Surrogate-model predictions

| Formula | Functional | Remark | Interface separation energy [J m⁻²] |
|---|---|---|---|
| Pnma NiGe(001) on Fd-3m ZrMo2(100) | estimated r²SCAN+rVV10 | - | 4.26 |
| cubic YH2(111) on a hexagonal TiB2(0001) substrate | estimated r²SCAN+rVV10 | - | 3.18 |
| hexagonal Ti2GaN(0001) on a cubic Rb2Te(111) substrate | estimated r²SCAN+rVV10 | this method failed a lab check: work of separation | 1 |
| cubic Ge(110) on an orthorhombic FeSe2(010) substrate | estimated r²SCAN+rVV10 | - | 1.19 |
| cubic LuIr2(100) on an orthorhombic ZrSi(010) substrate | estimated r²SCAN+rVV10 | - | 4.36 |
| P63/mmc Zr(0001) on Fddd TiSi2(111) | estimated r²SCAN+rVV10 | - | 3.46 |
| monoclinic Ni3Sn4(100) on an orthorhombic PtGe(001) substrate | estimated r²SCAN+rVV10 | - | 2.5 |
| rhombohedral LaCuO3(01-12) on an orthorhombic HfGe2(010) substrate | estimated r²SCAN+rVV10 | - | 7.02 |
| cubic MgPd(110) on a cubic YZn(111) substrate | estimated r²SCAN+rVV10 | - | 2.4 |
| trigonal ZrTe2(0001) on an orthorhombic PtGe(011) substrate | estimated r²SCAN+rVV10 | - | 0.53 |
| tetragonal Ir3Si(110) on a hexagonal YB2(11-20) substrate | estimated r²SCAN+rVV10 | - | 5.42 |
| Cmce CoGe2(111) on Pm-3m Cu3Au(100) | estimated r²SCAN+rVV10 | - | 2.69 |